These calculated values have been blurred a little, so none is exact.

The binding energy (positive = bound) for Fermi level at the host's own trapped hole's level that approximate HSE06 assigns to Al on Zr's site next to interstitial H in monoclinic ZrO2 (P21/c) (remark: the host may rearrange around Al_Zr–H_i(+2); the host may rearrange around Al_Zr(+1)) is about 0.4 eV.
Method: approximate r2SCAN; property: E(d = 5.55 Å) − E(nearest pair) for q = +1 (lowest found); structure: a C dopant on a Si site next to a Sb dopant on a Si site (C_Si–Sb_Si) in zinc-blende SiGe (F-43m, ordered mixed crystal) (remark: C_Si–Sb_Si(+1) can rearrange into a lower defect); value: 0.3 eV.
Approximate r2SCAN puts the migration barrier in all three dimensions for F_i migration in ZnSe (F-43m, zinc-blende, q=-1) at 1.4 eV.
Density functional theory with approximate r2SCAN puts the work of adhesion Wad for rigid separation for the largely disordered SrTi/a-Al2O3 interface, with 7 O/nm² at the interface (remark: a learned potential made the glass) at about 2.7 J/m2.
The approximate HSE06 + SOC value of the conduction band offset (second layer relative to the first layer) for an InP/InAs0.5P0.5 heterostructure, strained to InP (110) is -0.10 eV.
For reference, the approximate r2SCAN migration energy barrier Em parallel to the (0 0 1) plane for As_i migration in La2O3 (P-3m1, hexagonal, q=+3) (remark: The lowest form's or the saddle's largest moves, in the smaller cell and then in HSE06, add up to over 0.8 Å, so HSE06's value is less sure) is 2.33 eV.
For sample 10 of the contact of amorphous Ti0.50Si0.50 on silicon with Si replaced by B at plane 3, site 1 (4 Si neighbours), approximate HSE06 + SOC gives the ΔSBH for electrons as 0.69 eV.
In approximate r2SCAN, the work of adhesion Wad for rigid separation associated with the largely disordered AlBa/a-ZrO2 interface, with 2 O/nm² at the interface (remark: a learned potential made the glass) is about 2.46 J/m2.
Applied to monolayer MoSSe (S side down) on TaN(110), approximate r2SCAN+rVV10 gives the work of adhesion W_adh for rigid separation as about 2.5 J/m2.
According to approximate HSE06, the migration barrier in all three dimensions for Cu_i migration in SiGe (F-43m, ordered zinc-blende, q=+1) (remark: The lowest form's or the saddle's largest moves, in the smaller cell and then in HSE06, add up to over 0.8 Å, so HSE06's value is less sure) equals 0.11 eV.
In the case of an Y dopant on an Al site next to a Zr dopant on an Al site (Y_Al–Zr_Al) in wurtzite AlN, the binding energy (positive = bound) for neutral defects from approximate HSE06 is 0.10 eV.
Approximate r2SCAN+rVV10 with HSE06 band edges puts the conduction band offset (film relative to the substrate) for a film of P-4m2 CdZnTe2(112) [zincblende (110)] on P-3m1 ZrS2(0001) at 1.41 eV.
Method: approximate r2SCAN; property: vacancy–solute binding energy (positive values indicate attraction); structure: diffusion of the Ag_Ir-V_Ir complex in Ir (Fm-3m, fcc); value: 0.22 eV.
Density functional theory with approximate r2SCAN+rVV10 with HSE06 band edges puts the conduction band offset (film relative to the substrate) for a film of Immm CsO(010) on I4/m CsAgO(110) at about 1.9 eV.
Turning to Li migration by the interstitial mechanism in WS2 (P63/mmc, bulk 2H, charge +1), the approximate HSE06 migration energy barrier Em parallel to the (0 0 1) plane amounts to about 0.79 eV.
Using approximate HSE06, we find that the E_CBM - E(0/−) for a C dopant on an O site next to a Cl dopant on an O site (C_O–Cl_O) in sapphire (Al2O3) (remark: C_O–Cl_O(-1) has rearranged away from the named sites) is about 4.04 eV.
The table lists the approximate r2SCAN+rVV10 with HSE06 band edges valence band offset (film relative to the substrate) for a film of Imm2 SrSi6N8(010) on Fddd RuAl2(001) as -1.84 eV.
If you need the conduction band offset (second layer relative to the first layer) for a GaAs/In0.375Al0.625As0.125P0.875 heterostructure, strained to GaAs (001), approximate HSE06 + SOC gives 0.12 eV.
